Calculated results with some random noise added

approximate HSE06 gives the 1NN complex of the Sn-on-Si substitution with a single Te atom replacing Si in diamond cubic Si (space group Fd-3m) a transition level for +2/+1 relative to the VBM of 0.69 eV.
approximate HSE06 predicts that a V_N vacancy in wurtzite AlN (space group P63mc) has a transition level above valence band (+3/+2) of 0.88 eV.
approximate HSE06 gives Sr in place of one Hf atom paired with Sr on the Hf site in o-HfO2 (space group Pca21) a transition level above valence band (-1/-2) of 1.4 eV.
approximate HSE06 gives C on Si's site next to interstitial O in β-Si3N4 (remark: C_Si–O_i(0) can rearrange into a lower defect; C_Si–O_i can rearrange into a lower defect) a binding energy (positive if they attract) (C_Si(0) + O_i(0) → C_Si–O_i(0)) of 2.02 eV.
approximate HSE06 predicts that P on C's site next to vanadium (V, which isn't a vacancy) on Si's site in 4H-SiC (space group P63mc) has an association energy (energy cost of separating the pair) for EF at the CBM of 1.31 eV.
approximate HSE06 gives C on N's site next to a vacancy of N in cubic BN (remark: C_N–v_N can rearrange into a lower defect; v_N can rearrange into a lower defect) a binding energy (positive if they attract) (C_N(0) + v_N(+2) → C_N–v_N(+2)) of 2.14 eV.
approximate r2SCAN predicts that the interstitial P atom [-1] in cuprite Cu2O (remark: 1 of the search's elastic bands or relaxations gave no result, which could hide a lower path; In r2SCAN the search met a form with two or more host atoms on other elements' sites, 1.6 eV under the path's top; The lowest form's or the saddle's largest moves, in the smaller cell and then in HSE06, add up to over 0.8 Å, so HSE06's value is less sure) has a migration energy (in all three dimensions) of 1.59 eV.
approximate HSE06 predicts that the first-neighbour pair formed by Mg occupying one Ga site and Cd occupying one Ga site in wurtzite GaN has an equilibrium binding energy at the valence band's top of 0.27 eV.
approximate HSE06 gives Al on Zr's site next to Sc on Hf's site in HfZrO4 (space group Pc) (an ordered alloy) (remark: the host may rearrange around Al_Zr–Sc_Hf(0); Al_Zr–Sc_Hf can rearrange into a lower defect) a ε(0/-2) − E_V of 1.69 eV.
approximate HSE06 gives a S atom occupying an O site in β-Ga2O3 (remark: S_O(+4) may not be converged; the host may rearrange around S_O(+4)) a ε(+4/+2) measured down from the conduction band edge of 2.78 eV.
approximate HSE06 gives In_int, q = +3 in BeO (wurtzite) (remark: In r2SCAN a form with the displaced host atom further from the guest, or the host further rearranged, lies up to 0.2 eV below the lowest compact form) a migration barrier (within the (0 0 1) plane) of 2.5 eV.
approximate HSE06 predicts that a complex of calcium in place of one yttrium atom and germanium in place of one yttrium atom in cubic Y2O3 (space group Ia-3) has a transition level below conduction band (+2/+1) of 5.72 eV.
approximate HSE06 gives a nearest-neighbor pair of tin replacing a silicon atom and carbon at an oxygen site in alpha-quartz SiO2 (space group P3221) (remark: C_O–Sn_Si(-2) has rearranged away from the named sites) an energy of the -1/-2 transition above the valence band top of 5.73 eV.
approximate HSE06 predicts that B on Si's site in orthorhombic Si2N2O has a +1/0 thermodynamic level below the CBM of 6.76 eV.
approximate HSE06 gives the F_O-Y_La complex in hexagonal La2O3 a binding energy (positive if they attract) (Fermi level at the host's own trapped hole's level) of 0.01 eV.
approximate HSE06 predicts that the first-neighbour pair formed by Sn substituting for In and substitutional W on the In site in InGaZnO4 (space group P2/m) (an ordered alloy) (remark: at or just beyond a band edge in HSE06) has a +2/+1 ionization level above the VBM of 3.15 eV.
approximate HSE06 predicts that the Li_Zn-V_Se complex in zinc-blende ZnSe has an energy of the +1/-1 transition above the valence band top of 1.47 eV.
approximate r2SCAN predicts that the -2 state of Se on As moving with a neighbouring V_As in zinc-blende AlAs has a long-range migration barrier (in all three dimensions) of 2.57 eV.
approximate HSE06 predicts that B atom at an interstitial site with charge +3 in InP (space group F-43m) (zinc-blende) (remark: The lowest form's or the saddle's largest moves, in the smaller cell and then in HSE06, add up to over 0.8 Å, so HSE06's value is less sure) has an activation energy for migration (in all three dimensions) of 1.16 eV.
approximate HSE06 gives a complex of Mo in place of one W atom and N in place of one S atom in 2H-WS2 a binding energy (positive if they attract) (Fermi level at the conduction band's bottom) of -0.09 eV.
approximate HSE06 predicts that B on the Si sublattice as a nearest neighbour of interstitial H in hafnon, HfSiO4 has a binding energy for all-neutral constituents of 6.25 eV.
approximate HSE06 predicts that In on Sn's site next to Sb on Sn's site in rutile SnO2 has a binding energy at E_F = the conduction band's bottom of 0.67 eV.
approximate HSE06 gives a Ti atom occupying a Mo site next to a vacancy on the Mo site in bulk 2H-MoS2 a charge-conserving binding energy for Ti_Mo(-1) + v_Mo(0) → Ti_Mo–v_Mo(-1) of 1.83 eV.
approximate r2SCAN gives vacancy-mediated F_O (V_O partner) in the +3 charge state in α-Al2O3 (remark: The guest and the vacancy have formal charges of one sign, so they may repel, and be kept together only by the definition) a migration energy (in all three dimensions) of 1.88 eV.